Estimates for ideal, clean interfaces

Pm-3m TiRe(100) grown on P42/mnm MgF2(101) | estimated r2SCAN+rVV10 (remark: this method failed a lab check: work of separation) | ideal work of separation 0.7 J/m²
Im-3m Cs(100) grown on P21/m Pt6Si5(001) | estimated r2SCAN+rVV10 | ideal work of separation 1 J/m²